Compound	Functional	Remark	Interlayer separation energy [J/m2]
2L-LaGeI	ML-r²SCAN+rVV10	this method failed a lab check	0.230
2L-WO₃	ML-r²SCAN+rVV10	this method failed a lab check	0.423
2L-As₂S₂Se	ML-r²SCAN+rVV10	this method failed a lab check	0.298
2L-LuFe(OH)₂ (SG 62)	ML-r²SCAN+rVV10	this method failed a lab check	0.657
2L-FePS₄	ML-r²SCAN+rVV10	this method failed a lab check	0.234
2L-Ag₂WSe₄	ML-r²SCAN+rVV10	this method failed a lab check	0.275
2L-CaSb₂O₄	ML-r²SCAN+rVV10	this method failed a lab check	0.311
2L-PbCl₂Te₄	ML-r²SCAN+rVV10	this method failed a lab check	0.313
2L-SnSe	ML-r²SCAN+rVV10	this method failed a lab check	0.494
2L-CoS	ML-r²SCAN+rVV10	this method failed a lab check	0.412
bilayer Nb2S	ML-r²SCAN+rVV10	this method failed a lab check	0.554
2L-PtI₂	ML-r²SCAN+rVV10	this method failed a lab check	0.313
bilayer AgNH3Br	ML-r²SCAN+rVV10	this method failed a lab check	0.325
2L-TaZrTe₄	ML-r²SCAN+rVV10	this method failed a lab check	0.358
2L-ZnAl₂S₄	ML-r²SCAN+rVV10	this method failed a lab check	0.449
2L-Li₂WSe₄	ML-r²SCAN+rVV10	this method failed a lab check	0.205
2L-MgGa₂Se₄	ML-r²SCAN+rVV10	this method failed a lab check	0.246
bilayer SnI2	ML-r²SCAN+rVV10	this method failed a lab check	0.186
2L-RbCTeO₃F₃	ML-r²SCAN+rVV10	this method failed a lab check	0.239
bilayer HfTiTe4	ML-r²SCAN+rVV10	this method failed a lab check	0.338
2L-TaFeTe₃	ML-r²SCAN+rVV10	this method failed a lab check	0.334
bilayer Ni3IrS8	ML-r²SCAN+rVV10	this method failed a lab check	0.542
2L-Ni₂PNb₂	ML-r²SCAN+rVV10	this method failed a lab check	0.393
bilayer SrSiS3	ML-r²SCAN+rVV10	this method failed a lab check	0.288
bilayer VSeS	ML-r²SCAN+rVV10	this method failed a lab check	0.350
2L-NbOsSe₄	ML-r²SCAN+rVV10	this method failed a lab check	0.366
2L-MgAl₂Te₄	ML-r²SCAN+rVV10	this method failed a lab check	0.226
2L-SnCAsH₃O₃	ML-r²SCAN+rVV10	this method failed a lab check	0.229
2L-ZrTe₅	ML-r²SCAN+rVV10	this method failed a lab check	0.270
2L-NbTe₂F₂	ML-r²SCAN+rVV10	this method failed a lab check	0.300
2L-TiBr₂	ML-r²SCAN+rVV10	this method failed a lab check	0.201
2L-AgC₂Si₂O₆F₆	ML-r²SCAN+rVV10	this method failed a lab check	0.213